These calculated values have been blurred a little, so none is exact

## HfO2 (#29), B_i diffusion, polar orthorhombic, 3+ charge state
approximate r2SCAN results
migration energy along [0 0 1]: 0.43 eV